# Learned estimates of DFT results for materials that may not exist

AgPd14Mn [P4/mmm] by ML-r²SCAN → bulk modulus K 173 GPa
amorphous Hf64Sr20Al16 oxide by ML-r2SCAN with HSE06's shift (remark: a learned potential made the glass; this method failed a lab check) → predicted Tauc gap energy ET 5.6 eV
LiCa2C3H [P4/mbm], boron-on-carbon substitution (B_C) by ML-r2SCAN with HSE06 band edges (remark: further charges may be stable) → (-1/0) defect level above the top of the valence band 0.1 eV
CdSnP2(101) [I-42d]/Ga2AsP(112) [P-4m2] [zincblende (110)] interface by ML-r2SCAN+rVV10 with HSE06 band edges → VBO (CdSnP2 relative to Ga2AsP) 0.0 eV